Estimated by a model fitted to DFT

A defect pair of a native Hf interstitial and a Mo atom occupying a Hf lattice site in baddeleyite-type hafnium oxide was studied in estimated DFT-HSE06, where its binding energy of the complex (Mo_Hf′ + Hf_i• -> (Mo_Hf–Hf_i)×, isolated defects minus complex) equals 2.04 eV.
Within ML-predicted DFT-HSE06, a defect pair of a Te atom occupying a C lattice site and a Cl atom occupying a Si lattice site in 4H-silicon carbide (remark: shallow levels aren't counted) is found to have a (2+/3+) defect level below the bottom of the conduction band of 2.2 eV.
Within surrogate DFT-HSE06, Bi diffusing interstitially in rutile germanium dioxide (3+ charge state) is found to have a migration barrier of 1.61 eV.
Cd on Al's site next to Cl on O's site in α-Al2O3 [R-3c] was studied in estimated DFT-HSE06, where its binding energy of the complex (Fermi energy at the valence band edge, isolated defects minus complex) equals 0.54 eV.
A defect pair of Pd at a substitutional site and In at a substitutional site in diamond cubic silicon was studied in ML-DFT-HSE06 (remark: shallow levels aren't counted), where its (0/1+) defect level above the top of the valence band equals 0.45 eV.
Within ML-DFT-HSE06, a defect pair of Li at an interstitial site and antisite B on the N sublattice in h-boron nitride [P6_3/mmc] is found to have a binding energy of the complex (Fermi energy at mid-gap, isolated defects minus complex) of 1.24 eV.
A defect pair of an Y atom occupying a Zn lattice site and a N atom occupying a Te lattice site in cubic zinc telluride was studied in estimated DFT-HSE06, where its binding energy of the complex (Fermi energy at the conduction band edge, isolated defects minus complex) equals 0.64 eV.
Ge on Ga's site next to interstitial Cu in wurtzite GaN [P63mc] was studied in ML-DFT-HSE06 (remark: shallow levels aren't counted), where its (0/2+) defect level above the top of the valence band equals 2.55 eV.